Predictions of a model fitted to DFT for materials that may not exist (not calculations).

When the (101) facet of Ca₄SnAs₄ (space group #9) is calculated with ML-r2SCAN, the surface energy is 0.66 J/m².

We ran ML-r2SCAN on Ba₂La₆Mg₃Ga₁₄Rh (space group #146) and found that its plasma frequency is 2.03 eV.

When NaGeUTe₃ (space group #11) is calculated with ML-r2SCAN+rVV10, the estimated band gap is 0.21 eV.

We ran ML-HSE06 on (NH₄)₃CsCa₄Cl₁₂ (space group #4) and found that its estimated band gap is 6.55 eV.

When a samarium substitutional on silver in AgInSeS (space group Cc) is calculated with ML-r2SCAN+rVV10 with HSE06 band edges (remark: further charges may be stable; 4f levels left out), the transition level above valence band (+1/0) is 1.21 eV.

When the 4H-SiC–a-In₀.₇Ga₀.₃O₁.₅ interface is calculated with ML-r2SCAN with hybrid band edges (remark: a learned potential made the glass; this method failed a lab check), the electron barrier is -1.85 eV.

When Rh(001) on CdF2(110) (fluorite structure) is calculated with ML-r2SCAN+rVV10 (remark: this method failed a lab check), the work of separation is 1.31 J/m².

When In0.625Ga0.375Sb/GaSb on AlSb(001) is calculated with ML-HSE06+SOC (remark: this method failed a lab check), the hole barrier from the first layer into the second is 0.13 eV.

When Ca3Au4Zn4 (space group P21/c) is calculated with ML-r2SCAN, the estimated band gap is 0.00 eV.

We ran ML-r2SCAN+rVV10 with HSE06 band edges on Li_{Cd} in MgCd₄Te₅ (space group #119) (remark: further charges may be stable) and found that its transition level above valence band (0/-1) is 0.08 eV.

When Si₀.₈Ta₀.₁₁Ge₀.₀₉Ox glass is calculated with ML-r2SCAN (remark: a learned potential made the glass), the static dielectric constant is 4.71.

We ran ML-r2SCAN+U on PO(AsO₄) (space group #18) and found that its energy of formation is -1.84 eV per atom.

We ran ML-r2SCAN on ScWO₄Cl (space group #5) and found that its mean electron mass is 1.70 electron masses.

We ran ML-r2SCAN with HSE06 band edges on Cu_{Ca} in Ca₃CuO₄ (space group #47) (in the growth regime where the defect forms most readily) (remark: further charges may be stable) and found that its formation energy with Fermi level in mid gap is 0.88 eV.

We ran ML-r2SCAN+rVV10 on Ni₈Zn (space group #71) and found that its estimated band gap is 0.00 eV.

When amorphous W35Ge19Ga15S31 is calculated with ML-r2SCAN with HSE06's shift (remark: a learned potential made the glass; this method failed a lab check), the estimated Tauc gap is 1.97 eV.

When LiCr₂TiSe₆ (space group #129) is calculated with ML-r2SCAN+rVV10, the energy of formation is -0.96 eV per atom.

When Hf₂Tl₄AgO₂F₁₄ (space group #2) is calculated with ML-r2SCAN+rVV10, the bulk modulus is 53 GPa.

We ran ML-r2SCAN+rVV10 on amorphous Y57Mo36Si7 oxide (remark: a learned potential made the glass) and found that its Young's modulus is 84 GPa.

We ran ML-r2SCAN+rVV10 on Rh₅Sn₄ (space group #87) and found that its estimated band gap is 0.00 eV.

When the (111) facet of MgMnAu₂ (space group #225) is calculated with ML-r2SCAN, the adsorption energy of OOH by r2SCAN is 2.53 eV.

We ran ML-HSE06 on the (100) facet of NiCrAs₂O₇ (space group #2) (from the bulk band edges) and found that its ionization potential is 6.70 eV.

When calcium diffusing interstitially in CaSO₃ (space group #62) (ion charge: 2, path: the easiest) is calculated with ML-HSE06 on a learned potential's paths, the migration barrier is 0.64 eV.

When Ge₀.₅S₀.₃₇Te₀.₁₃ glass is calculated with ML-r2SCAN with HSE06's shift (remark: a learned potential made the glass; this method failed a lab check), the estimated Tauc gap is 0.67 eV.